Surrogate-model predictions

compound  symmetry  case  functional  remark  result
theta-Al2O3  -  first-neighbour pair formed by Ba occupying one Al site and the Na-on-Al substitution  ML-predicted HSE06  shallow levels aren't counted  thermodynamic charge transition level (-2/-3) from the valence band 2.78 eV
polar orthorhombic HfO2  Pca21  W at a Hf site next to an O vacancy  ML-predicted HSE06  shallow levels aren't counted  transition level above valence band (-4/-6) 5.83 eV